A fitted model's guesses for real and hypothetical materials (not simulated directly).

rocksalt potassium fluoride, at 300 K | ML-r2SCAN | phonon thermal conductivity κph in grains of size 100 nm 5.4 W m⁻¹ K⁻¹
trigonal WCaSe2S2 (space group P-3m1), at 300 K | ML-r2SCAN+rVV10 | phonon thermal conductivity κph in grains of size 100 nm 2.41 W m⁻¹ K⁻¹
tetragonal HgGa2Se4 (mercury gallium selenide) (space group I-4), at 300 K | ML-r2SCAN | phonon thermal conductivity κph in grains of size 100 nm 1.20 W m⁻¹ K⁻¹
orthorhombic CoRhAs2O6 (space group Cmmm), at 300 K | ML-r2SCAN+U | phonon thermal conductivity κph in grains of size 100 nm 5.3 W m⁻¹ K⁻¹
monoclinic SrGe3S4 (space group Pm), at 300 K | ML-r2SCAN | phonon thermal conductivity κph in grains of size 100 nm 1.58 W m⁻¹ K⁻¹
rhombohedral MnAu3O8 (space group R-3m), at 300 K | ML-r2SCAN+rVV10 | phonon thermal conductivity κph in grains of size 100 nm 15.9 W m⁻¹ K⁻¹
triclinic Rb3Gd2ScMo6O24 (space group P-1), at 300 K | ML-r2SCAN | phonon thermal conductivity κph in grains of size 100 nm 0.72 W m⁻¹ K⁻¹
Cs4Li6InFeO8 (space group P-1), at 300 K | ML-r2SCAN | phonon thermal conductivity κph in grains of size 100 nm 1.04 W m⁻¹ K⁻¹
Cr2Ge3O9 (space group C2/c), at 300 K | ML-r2SCAN | phonon thermal conductivity κph in grains of size 100 nm 10.3 W m⁻¹ K⁻¹
NaTmS2 (space group P2/m), at 300 K | ML-r2SCAN+rVV10 | phonon thermal conductivity κph in grains of size 100 nm 2.96 W m⁻¹ K⁻¹
monoclinic AlMnInSe3 (space group Cm), at 300 K | ML-r2SCAN+rVV10 | phonon thermal conductivity κph in grains of size 100 nm 2.03 W m⁻¹ K⁻¹
monoclinic CdNiO2 (space group C2/m), at 300 K | ML-r2SCAN+U | phonon thermal conductivity κph in grains of size 100 nm 6.9 W m⁻¹ K⁻¹
cubic Na8SnSb4 (space group Fd-3m), at 300 K | ML-r2SCAN | phonon thermal conductivity κph in grains of size 100 nm 0.69 W m⁻¹ K⁻¹
TiVCl6 (space group P-31m), at 300 K | ML-r2SCAN+U+rVV10 | phonon thermal conductivity κph in grains of size 100 nm 3.26 W m⁻¹ K⁻¹
CdBr2 (space group P-3m1), at 300 K | ML-r2SCAN+U+rVV10 | phonon thermal conductivity κph in grains of size 100 nm 1.41 W m⁻¹ K⁻¹
tetragonal Cu2InGaTe4 (space group I-4), at 300 K | ML-r2SCAN+rVV10 | phonon thermal conductivity κph in grains of size 100 nm 3.68 W m⁻¹ K⁻¹
rhombohedral SrLu2Si2SnS11 (space group R3), at 300 K | ML-r2SCAN+rVV10 | phonon thermal conductivity κph in grains of size 100 nm 0.71 W m⁻¹ K⁻¹
monoclinic Ag2HgSnF8 (space group P2/m), at 300 K | ML-r2SCAN | phonon thermal conductivity κph in grains of size 100 nm 0.87 W m⁻¹ K⁻¹
tetragonal NaSiBiO4 (space group I-4), at 300 K | ML-r2SCAN | phonon thermal conductivity κph in grains of size 100 nm 1.32 W m⁻¹ K⁻¹
triclinic CuHf2O5 (space group P-1), at 300 K | ML-r2SCAN | phonon thermal conductivity κph in grains of size 100 nm 3.76 W m⁻¹ K⁻¹
triclinic Ag2AlAsS4 (space group P1), at 300 K | ML-r2SCAN | phonon thermal conductivity κph in grains of size 100 nm 0.51 W m⁻¹ K⁻¹
SmBO3 (space group P-1), at 300 K | ML-r2SCAN | phonon thermal conductivity κph in grains of size 100 nm 2.24 W m⁻¹ K⁻¹
rhombohedral Rb3Ba3SbSe4S6 (space group R3c), at 300 K | ML-r2SCAN+rVV10 | phonon thermal conductivity κph in grains of size 100 nm 0.49 W m⁻¹ K⁻¹
rhombohedral CoPdF6 (space group R-3), at 300 K | ML-r2SCAN+U | phonon thermal conductivity κph in grains of size 100 nm 7.7 W m⁻¹ K⁻¹